Approximate values from a learned model for materials that may not exist (not first-principles results):

Within ML-DFT (r2SCAN), Hf2Co2Zn3 (C2/m) is found to have an intraband plasma frequency of 3.3 eV. NbMoNi6 (C2/m) was studied in ML-DFT (r2SCAN), where its intraband plasma frequency equals 3.3 eV. Within ML-DFT (r2SCAN), Y2ZnGa3 (Cm) is found to have an intraband plasma frequency of 3.7 eV. BeFe5Mo3Ru (Fddd) was studied in ML-r2SCAN, from the Fermi surface, where its mean plasma energy ħω_p equals 2.7 eV. Within ML-DFT (r2SCAN), Ca8ZnIn2 (C2/m) is found to have an intraband plasma frequency of 1.8 eV. Within ML-DFT (r2SCAN), Ca4PtCu3 (Pmm2) is found to have an intraband plasma frequency of 4.1 eV. Within ML-DFT (r2SCAN), MnScHf3N5 (Cm) is found to have an intraband plasma frequency of 3.3 eV. ErCr4Al8 (I4/mmm) was studied in ML-DFT (r2SCAN), where its intraband plasma frequency equals 2.1 eV. Within ML-DFT (r2SCAN), Th3Ru2Al4 (P-6) is found to have an intraband plasma frequency of 2.6 eV. CaNi4Ge (Cmmm) was studied in ML-DFT (r2SCAN), where its intraband plasma frequency equals 4.0 eV. Eu2ReZn3 (P63/mmc) was studied in ML-DFT (r2SCAN), where its intraband plasma frequency equals 2.7 eV. MgTi3N2 (P-31m) was studied in ML-DFT (r2SCAN), where its intraband plasma frequency equals 2.7 eV.